Machine-learning estimates, not calculations

surrogate r²SCAN gives interstitial selenium diffusion in monoclinic zirconium dioxide (P2$_1$/c, No. 14) (-2 charge state) a migration barrier of 2.04 eV.
ML-estimated r²SCAN predicts that diffusion of titanium-site arsenic via titanium vacancies in TiN (titanium nitride) has a migration barrier of 3.39 eV.